Machine-learning estimates, not calculations

1. R-3c LaCuO3(01-12) on P6/mmm HfB2(11-20): ML-estimated r2SCAN+rVV10 work of separation 4.5 J/m²